Estimates for ideal, clean interfaces

estimated r2SCAN+rVV10 gives Pnma PtSi(100) on I4/mmm WSi2(101) an ideal work of separation (W_sep) of 3.1 J/m². estimated r2SCAN+rVV10 gives an YF3(010)/Cu2HgGeS4(110) stack an ideal work of separation (W_sep) of 0.26 J/m².